Surrogate-model predictions

surrogate r2SCAN+rVV10 gives KO(010) with a V(110) overlayer (remark: this method failed a lab check: work of separation) a work of separation of 0.51 J/m².

surrogate r2SCAN+rVV10 gives CoSi2(111) with a Tc(0001) overlayer a work of separation of 4.18 J/m².

surrogate r2SCAN+rVV10 gives SnS2(0001) with a NbB2(10-11) overlayer (remark: this method failed a lab check: work of separation) a work of separation of 0.92 J/m².

surrogate r2SCAN+rVV10 predicts that P6/mmm FeSn(0001) on P6/mmm TaB2(0001) has a work of separation of 4.75 J/m².

surrogate r2SCAN+rVV10 gives YCuS2(001) with a PbTi3O7(101) overlayer a work of separation of 0.52 J/m².

surrogate r2SCAN+rVV10 gives Sm2O2Se(01-11) with a NiB(111) overlayer (remark: this method failed a lab check: work of separation) a work of separation of 1.35 J/m².

surrogate r2SCAN+rVV10 predicts that Pnma CoB(210) on P4mm PbTiO3(100) (remark: this method failed a lab check: work of separation) has a work of separation of 1.58 J/m².

surrogate r2SCAN+rVV10 predicts that Pd(100) with a Pt3Ge(211) overlayer has a work of separation of 3.57 J/m².

surrogate r2SCAN+rVV10 predicts that P63/mmc Ti2InN(0001) on P-6m2 WN(0001) has a work of separation of 6.46 J/m².

surrogate r2SCAN+rVV10 predicts that TaNi2(001) with a HfB2(0001) overlayer has a work of separation of 5.47 J/m².

surrogate r2SCAN+rVV10 gives NaBr(100) with a HoHg(100) overlayer (remark: this method failed a lab check: work of separation) a work of separation of 0.52 J/m².

surrogate r2SCAN+rVV10 gives Au(111) bonded to Na2O(111) (remark: this method failed a lab check: a work of adhesion's change between two substrates) a work of separation of 0.69 J/m².

surrogate r2SCAN+rVV10 gives Pnma ZrGe(010) on Fd-3m LaNi2(110) a work of separation of 2.89 J/m².

surrogate r2SCAN+rVV10 predicts that AgInO2(01-12) with a MoP2(010) overlayer (remark: this method failed a lab check: work of separation) has a work of separation of 1.3 J/m².

surrogate r2SCAN+rVV10 gives Ho(10-11) with a Nb3B4(101) overlayer a work of separation of 3.95 J/m².

surrogate r2SCAN+rVV10 predicts that AlP(111)A with a CaZn2P2(0001) overlayer has a work of separation of 1.41 J/m².

surrogate r2SCAN+rVV10 gives PrMg(100) with a Fe2B(001) overlayer a work of separation of 3.24 J/m².

surrogate r2SCAN+rVV10 gives MoP(10-11) with a LaRh2(110) overlayer a work of separation of 3.47 J/m².

surrogate r2SCAN+rVV10 predicts that FeSi(110) with a LuS(100) overlayer (remark: this method failed a lab check: work of separation) has a work of separation of 2.33 J/m².

surrogate r2SCAN+rVV10 predicts that P4/mbm Ta3B2(111) on R3m NiS(02-21) has a work of separation of 3.82 J/m².

surrogate r2SCAN+rVV10 predicts that I41/amd Mo2N(001) on I4/mcm V5Si3(110) has a work of separation of 4.34 J/m².

surrogate r2SCAN+rVV10 gives Pt(111) with a PrB6(111) overlayer a work of separation of 3.33 J/m².

surrogate r2SCAN+rVV10 predicts that LiPd(10-10) with a HfGe2(010) overlayer has a work of separation of 2.91 J/m².

surrogate r2SCAN+rVV10 predicts that Cd2GeAs4(001) with a ZrTe(10-10) overlayer (remark: this method failed a lab check: work of separation) has a work of separation of 0.42 J/m².

surrogate r2SCAN+rVV10 predicts that CdO(100) with a RhF3(10-14) overlayer has a work of separation of 1.4 J/m².

surrogate r2SCAN+rVV10 gives La(001) bonded to TaN-terminated ε-TaN-type TaN(0001) (remark: this method has passed no lab check, and failed one on pairs that react) a work of separation of 3.44 J/m².

surrogate r2SCAN+rVV10 predicts that HgCdTe2(112) [zincblende (110)] with a RuSi(110) overlayer has a work of separation of 1.52 J/m².

surrogate r2SCAN+rVV10 gives Imma Ca3GeO(110) on P63/mmc ScAl3C3(0001) a work of separation of 2.01 J/m².

surrogate r2SCAN+rVV10 predicts that TiO(001) with a Mo2C(010) overlayer has a work of separation of 3.39 J/m².

surrogate r2SCAN+rVV10 gives Re(0001) with a Ru5Si3(100) overlayer a work of separation of 5.05 J/m².

surrogate r2SCAN+rVV10 predicts that Ca(111) bonded to B-terminated MoB2(0001) (remark: this method has passed no lab check, and failed one on pairs that react) has a work of separation of 3.25 J/m².

surrogate r2SCAN+rVV10 predicts that BaS3(100) with a KHoS2(0001) overlayer has a work of separation of 0.51 J/m².